The following values are all machine-learning estimates of the named functional's results, rather than calculations or measurements. Some random noise has been added.

In the ML-predicted r²SCAN description of an overlayer of Bi(0001) on NiSi(210) with 7.9 atoms of N per square nanometre at the buried interface (remark: not checked against measurements), the interfacial work of separation is 0.6 J m⁻².
System: an extra N atom between lattice sites added to a monovacancy with four In substituted in its first shell in silicon-I; functional: ML-predicted HSE06; incremental binding energy (separate cluster and interstitial minus the combined complex, all neutral): about 2.1 eV.
Based on ML-predicted HSE06, the pair binding energy (neutral charge states, negative if unbound) for the Se vacancy paired with a single Ca atom replacing Mo at nearest-neighbour distance in 1L-MoSe2 is estimated at about 2.62 eV.
With exchange and correlation described by ML-predicted HSE06, the E<sub>b</sub> (positive means attraction) for neutral defects for a substitutional antimony impurity at the silicon site next to a gold interstitial in β-trisilicon tetranitride is 2.84 eV.
At the ML-predicted r²SCAN level, the segregation energy (best interface site versus semiconductor bulk, negative values favour pile-up) for an extra Ni atom between lattice sites at the interface of a-Al0.5Ca0.5O0.91N0.23 on Si3Ge(001) (remark: an idealized interface; a learned potential made the glass) is 0.0 eV.
The ML-predicted HSE06 data give the binding energy Eb (neutral defects, energy released on pairing) for the Ga–Hf complex (Ga_C–Hf_C) in diamond (C) as 0.50 eV.
In the case of an interstitial hydrogen atom neighboring scandium on the germanium site (H_i–Sc_Ge) in zinc-blende Si0.5Ge0.5 (an ordered alloy), the complex binding energy (> 0 is attractive) for neutral defects from ML-predicted HSE06 is about 2.1 eV.
Note on a single Sb atom replacing Si at the interface between NiSi (MnP type) and SiGe(100) (remark: an idealized interface): best-site segregation energy with ML-predicted r²SCAN is about -1.2 eV.
The table lists the ML-predicted r²SCAN segregation energy (dopant energy at the best interface site minus that inside the semiconductor) for an interface between VGe2 and SiGe(100) containing Zr at an interstitial site (remark: an idealized interface) as -3.4 eV.
Question: For a P–Pt defect pair (PGe–PtGe) in α-quartz germanium oxide, what is the binding energy (positive if they attract) (between neutral defects) in ML-predicted HSE06? Answer: about 4.67 eV.
Based on ML-predicted r2SCAN+rVV10, the relaxed separation work for Pb(001) deposited over Zr impurities at 4.4e14 cm⁻² on Sn-terminated Zr2SnC(0001) (remark: this method has passed no lab check, and failed one on pairs that react) is estimated at about 2.4 J m⁻².
The ML-predicted r²SCAN segregation energy (energy change on moving the dopant from inside the semiconductor to its most stable interface site) for the Li/Ge(111) interface with the Li interstitial (remark: an idealized interface) is -0.1 eV.
